Surrogate-model predictions

According to surrogate r2SCAN+rVV10, P4/mbm Hf3Si2(110) on Fm-3m Co2MnGa(110) has a work of separation of 4.12 J m-2.
According to surrogate r2SCAN+rVV10, the P6/mmm ThNi2(0001)/Pm-3m ScPt3(111) interface has a work of separation of 3.79 J m-2.